Estimates for ideal, clean interfaces

crystal  method  remark  work of separation W_sep [J/m²]
SrGa4(112) deposited on SnF4(001)  ML-predicted r2SCAN+rVV10  this method failed a lab check: work of separation  1.06
HfSi2(001) deposited on Th(100)  ML-predicted r2SCAN+rVV10  -  2.81
LaPd3(100) deposited on Bi(01-12)  ML-predicted r2SCAN+rVV10  -  2.19
RbTbS2(0001) deposited on hexagonal MoTe2(0001)  ML-predicted r2SCAN+rVV10  -  0.23
TiRe(110) deposited on BeO(11-20)  ML-predicted r2SCAN+rVV10  this method failed a lab check: work of separation  1.33
PdSb2(100) deposited on Fe3Si(100)  ML-predicted r2SCAN+rVV10  -  2.65
Pd3Sn(100) deposited on PaAs(100)  ML-predicted r2SCAN+rVV10  -  3.44
Cs(100) deposited on InGaSb2(100) [zincblende (110)]  ML-predicted r2SCAN+rVV10  this method failed a lab check: work of separation  0.91
Rb2O(111) deposited on NaCl(100)  ML-predicted r2SCAN+rVV10  -  0.21
P63/mmc Ti(0001) on I-42d SiO2(101)  ML-predicted r2SCAN+rVV10  this method failed a lab check: work of separation  3.22
YB2(10-11) deposited on Ti5Si3(10-10)  ML-predicted r2SCAN+rVV10  -  3.35
Al(001)–Ti-terminated CaTiO3(010) interface  ML-predicted r2SCAN+rVV10  this method failed a lab check: a work of adhesion's change between two substrates  1.31
Nb5N6(10-12) deposited on AlF3(01-12)  ML-predicted r2SCAN+rVV10  this method failed a lab check: work of separation  1.08
HfMo2(100) deposited on NiGe(001)  ML-predicted r2SCAN+rVV10  -  4.58
Ga2AsP(112) [zincblende (110)] deposited on RbLaO2(10-14)  ML-predicted r2SCAN+rVV10  -  0.63
tetragonal MoO2(101) deposited on Cu3Al(001)  ML-predicted r2SCAN+rVV10  -  2.06
Pm-3m YB6(110) on P63/mmc LaSeF(10-10)  ML-predicted r2SCAN+rVV10  this method failed a lab check: work of separation  0.74
P63/mmc NiAs(10-10) on Pnma NiGe(001)  ML-predicted r2SCAN+rVV10  -  1.9
Y(0001)–Si2N2O(110) interface  ML-predicted r2SCAN+rVV10  this method failed its lab check  2.77
I4/mcm Pt3Ge(211) on R-3m NaN3(01-12)  ML-predicted r2SCAN+rVV10  this method failed a lab check: work of separation  0.62
La(001)–ZnTiO3(0001) interface  ML-predicted r2SCAN+rVV10  this method failed a lab check: a work of adhesion's change between two substrates  2.24
NiAl(110) deposited on Pb3O4(100)  ML-predicted r2SCAN+rVV10  this method failed a lab check: work of separation  2.45
Ba(110) on V-ended VB2(0001) (aluminium diboride structure)  ML-predicted r2SCAN+rVV10  this method has passed no lab check, and failed one on pairs that react  1.79
Pm-3m TbMg(111) on Pm-3m TbHg(110)  ML-predicted r2SCAN+rVV10  -  1.94
BaAl2O4(0001) deposited on RuTe2(111)  ML-predicted r2SCAN+rVV10  -  0.71
NbTe4(100) deposited on α-W(100)  ML-predicted r2SCAN+rVV10  -  2.68
LaRh2(100) deposited on TiP2S6(100)  ML-predicted r2SCAN+rVV10  this method failed a lab check: work of separation  2.16
RbH(100) deposited on Rb2CaH4(001)  ML-predicted r2SCAN+rVV10  -  0.17
Re(0001)–WO3(−101) interface  ML-predicted r2SCAN+rVV10  this method failed a lab check: a work of adhesion's change between two substrates  1.01
PdCoO2(0001) deposited on Sc2O2S(0001)  ML-predicted r2SCAN+rVV10  this method failed a lab check: work of separation  1.95
BaSe(100) deposited on ZrS2(0001)  ML-predicted r2SCAN+rVV10  -  0.42
CoSn2(101) deposited on Pt(100)  ML-predicted r2SCAN+rVV10  -  3.4